ML-r²SCAN gives Li2Nb12In5Ag6Ru15 in Cm a plasma frequency of 2.06 eV.